# A fitted model's guesses

We ran ML-r²SCAN+rVV10 on amorphous Ge2Si5Te70S23 (remark: a learned potential made the glass) and found that its material density is 4.90 g cm⁻³.
We ran ML-HSE06 + SOC on the In0.75Al0.25As0.3125P0.125Sb0.5625/Hg0.3125Mg0.6875Se0.1875Te0.8125 interface, coherently strained to (001)-oriented MgS0.125Te0.875 (remark: this method failed a lab check) and found that its valence band lineup (In0.75Al0.25As0.3125P0.125Sb0.5625 measured from Hg0.3125Mg0.6875Se0.1875Te0.8125) is 0.74 eV.
When Sr migration by the interstitial mechanism in SrPt4Zn8 [I4/mmm] (path: the easiest) is calculated with ML-r²SCAN on a learned potential's paths, the diffusion barrier is 0.73 eV.
When crystalline HfZrN2 on amorphous HfSiO4 is calculated with ML-DFT-r2SCAN (remark: a learned potential made the glass; this method failed a lab check), the WF_eff is 4.71 eV.
We ran ML-r²SCAN+rVV10 with HSE06 band edges on Sc(0001) on AlPO4(10−12) (berlinite structure) and found that its electron barrier height is 2.29 eV.
When rhombohedral Bi(01-12) on a cubic NaF(100) substrate is calculated with ML-r²SCAN+rVV10 (remark: this method failed a lab check), the interface separation energy is 0.23 J/m^2.
We ran ML-r²SCAN+rVV10 on orthorhombic TiGe2(001) on a monoclinic HfZrO4(001) [ferroelectric hafnia (100)] substrate (remark: this method failed a lab check) and found that its interface separation energy is 1.65 J/m^2.
When La4Al4Pt3Rh2 [Pnma] is calculated with ML-DFT-r2SCAN, the intraband plasma frequency is 2.25 eV.
We ran ML-r²SCAN+rVV10 with HSE06 band edges on rock-salt NaH(100)/cubic Ca3BiN(110) and found that its valence band lineup (NaH measured from Ca3BiN) is -3.34 eV.
We ran ML-DFT-r2SCAN on Li2CoC [C2/m] and found that its shear modulus is 31.7 GPa.
When interstitial I in MgCdSi2P4 [I-4] is calculated with an ML model of the study of a defect (r²SCAN, against HSE06's band edges, with one trapped carrier's self-interaction removed) (remark: further charges may be stable), the defect formation energy at mid-gap under the most favorable growth conditions is 4.35 eV.
When the (001) surface plane of Y2LuB5O12 [Pmna] (from the bulk band edges) is calculated with ML-DFT-r2SCAN, the E_vac − E_VBM is 6.96 eV.
We ran ML-DFT-r2SCAN on melt-quenched amorphous 56.8Al2O3·23.4Ga2O3·19.8SiO2 (remark: a learned potential made the glass) and found that its εs is 8.7.
When Cu2FeTaO6 [R3] is calculated with ML-r²SCAN+U, the K0 is 191 GPa.
We ran an ML model of a dielectric-dependent hybrid + SOC on the β-Ga1.25Al0.75O3/β-AlGaO3 interface, coherently strained to (−201)-oriented β-Al0.25Ga1.75O3 (remark: this method failed a lab check) and found that its valence band lineup (β-Al0.75Ga1.25O3 measured from β-AlGaO3) is 0.08 eV.
We ran ML-r²SCAN+rVV10 on orthorhombic Ag2SeO4(011) on a cubic YPt3(111) substrate (remark: this method failed a lab check) and found that its interface separation energy is 2.14 J/m^2.